ML estimates (not calculations)

ML-r2SCAN shifted to the HSE06 gap run on monoclinic AgYSeS in P21 finished: refractive index at 589 nm = 2.93
ML-r2SCAN+rVV10 shifted to the HSE06 gap run on Ag2BeSiTe4 in I-42m finished: refractive index at 589 nm = 3.24
ML-r2SCAN+rVV10 shifted to the HSE06 gap run on monoclinic SnLiCsBr6 in C2/c finished: refractive index at 589 nm = 1.88
ML-r2SCAN+rVV10 shifted to the HSE06 gap run on triclinic HfAg2Tl2SeS3 in P1 finished: refractive index at 589 nm = 3.10
ML-r2SCAN shifted to the HSE06 gap run on orthorhombic Nb6Be3Ta2MgO24 in Pnnm finished: refractive index at 589 nm = 2.22
ML-r2SCAN+rVV10 shifted to the HSE06 gap run on K2Ba2Sc2Br3Cl9 in Pm finished: refractive index at 589 nm = 1.79
ML-r2SCAN shifted to the HSE06 gap + spin-orbit coupling run on rhombohedral Ca2AgLiF6 in R-3 finished: refractive index at 589 nm = 1.51
ML-r2SCAN+rVV10 shifted to the HSE06 gap run on (H5O2)2(TeO4) in P-421c finished: refractive index at 589 nm = 1.60
ML-r2SCAN shifted to the HSE06 gap run on monoclinic Si3Ag8GeSe12 in Cc finished: refractive index at 589 nm = 3.06
ML-r2SCAN+U shifted to the HSE06 gap run on rhombohedral MnPbAg2Cl6 in R3 finished: refractive index at 589 nm = 2.03
ML-r2SCAN shifted to the HSE06 gap run on orthorhombic Yb2CdO4 in Pnma finished: refractive index at 589 nm = 1.94
ML-r2SCAN+rVV10 shifted to the HSE06 gap run on trigonal CaSn2Se3 in P3112 finished: refractive index at 589 nm = 4.59
ML-r2SCAN+rVV10 shifted to the HSE06 gap run on C7H4BrN in P21/c finished: refractive index at 589 nm = 1.98
ML-r2SCAN+rVV10 shifted to the HSE06 gap run on orthorhombic AlLuBa2S5 in Cmc21 finished: refractive index at 589 nm = 2.31
ML-r2SCAN+rVV10 shifted to the HSE06 gap run on tetragonal BiRbTe2 in I4/mcm finished: refractive index at 589 nm = 4.59
ML-r2SCAN shifted to the HSE06 gap run on monoclinic BiTlCNO6 in C2/c finished: refractive index at 589 nm = 2.04